Estimates, from a fitted model

% Cs₄Rb₃Cu₂Br₃Cl₈: ML-estimated electron affinity = 4.72 eV

% Cs₃Ag₃C₇Se₇N₇: ML-estimated electron affinity = 3.04 eV